Machine-learning estimates, not calculations

With surrogate HSE06, we obtain for the (W(In) + Nb(In)) complex in InGaZnO4 (indium gallium zinc oxide) (P2/m, #10) (atomically ordered alloy) a complex binding energy (EF at the CBM, energy released on pairing) of -0.41 eV.

Calculations on Lu on Zr's site next to a vacancy of Zr in HfZrO4 (Pc) (an ordered alloy) with ML-estimated HSE06 (remark: shallow levels aren't counted) yield a (3-/5-) defect level above the top of the valence band of 2.17 eV.

Calculations on Nb on Zr's site next to interstitial Fe in monoclinic ZrO2 (P21/c) with estimated HSE06 yield a complex binding energy (EF at midgap, energy released on pairing) of -0.1 eV.

With ML-predicted HSE06, we obtain for Ge on C's site next to In on C's site in C (Fd-3m) a complex binding energy ((Ge(C)-In(C))⁻ formed from Ge(C)⁰ + In(C)⁻, energy released on pairing) of -2.79 eV.

Calculations on the (Fe(i) + F(O)) complex in low quartz (silicon(IV) oxide) with ML-predicted HSE06 yield a complex binding energy ((F(O)-Fe(i))²⁺ formed from F(O)⁺ + Fe(i)⁺, energy released on pairing) of -1.11 eV.

With ML-predicted HSE06, we obtain for the (N(Se) + La(W)) complex in 2H-tungsten(IV) selenide a complex binding energy ((La(W)-N(Se))⁻ formed from La(W)⁻ + N(Se)⁰, energy released on pairing) of 0.72 eV.

With ML-estimated HSE06, we obtain for the (Fe(i) + V(In)) complex in zinc-blende indium monophosphide (F-43m, #216) (remark: shallow levels aren't counted) a (+/0) defect level above the top of the valence band of 0.13 eV.

With ML-estimated HSE06, we obtain for a substitutional Mn impurity at the Ce site neighboring a H interstitial in ceria (CeO2) a complex binding energy ((Mn(Ce)-H(i))⁰ formed from Mn(Ce)⁻ + H(i)⁺, energy released on pairing) of 0.8 eV.

Calculations on As on C's site next to Be on Si's site in 4H-SiC (P63mc) with estimated HSE06 yield a complex binding energy (neutral pair from neutral constituents, energy released on pairing) of 4.31 eV.

With ML-estimated HSE06, we obtain for the (N(i) + Al(Hf)) complex in ferroelectric orthorhombic hafnium(IV) oxide a complex binding energy ((Al(Hf)-N(i))⁺ formed from Al(Hf)⁻ + N(i)²⁺, energy released on pairing) of 1.7 eV.

With surrogate HSE06, we obtain for interstitial palladium (Pd(i)) diffusion in Cu2O (red copper oxide) (Pn-3m, #224) (cuprite, neutral charge state) a migration barrier of 0.59 eV.

Calculations on the (H(i) + F(i)) complex in β-gallium sesquioxide (C2/m, #12) with ML-predicted HSE06 (remark: shallow levels aren't counted) yield a (+/0) defect level below the bottom of the conduction band of 3.48 eV.